crystal  space group  case  functional  remark  result
Ge2Rh  No. 12  Ge_Rh–Rh_Ge double antisite, charge: 0  ML-DFT-r2SCAN  -  formation energy of a pair of neighbouring anti-site defects 2.09 eV
Pd2Si on β-Ga2O3(100)  -  -  ML-DFT-r2SCAN  -  energy per unit interface area 0.83 J m⁻²
EuF4Mg  No. 63  -  ML-DFT-r2SCAN  -  effective mass of a hole (m*_h) 36 m_e
YB2/ZnO(10-10) contact  -  -  ML-r²SCAN with HSE06 band edges  this method failed a lab check  electron Schottky barrier -0.19 eV
CaGe3O4  P-62c  (10-10) surface  ML-DFT-r2SCAN  -  IP 5.24 eV
melt-quenched amorphous In0.07Ge0.1Te0.83  -  -  ML-DFT-r2SCAN  a learned potential made the glass  ε_s 33.6
AmBr3IK  No. 1  -  ML-r²SCAN+rVV10  -  effective mass of a hole (m*_h) 5.2 m_e
R32 Ni3S2(01-12) on F-43m InP(110)  -  -  ML-r²SCAN+rVV10  this method failed a lab check  work per unit area to separate the interface into two free surfaces 1.28 J m⁻²
Sb3Tl on amorphous HfO2  -  -  ML-DFT-r2SCAN  a learned potential made the glass; this method failed a lab check  WF_eff 4.28 eV
Cr4GaC2P  P-6m2  (10-14) surface  ML-DFT-r2SCAN  -  ΔE_Cl* (r2SCAN) -1.50 eV
amorphous In58Te42  -  -  ML-r²SCAN+rVV10  a learned potential made the glass  elastic modulus 31.8 GPa
KNO2  Cm  -  ML-DFT-r2SCAN  -  B_0 18.6 GPa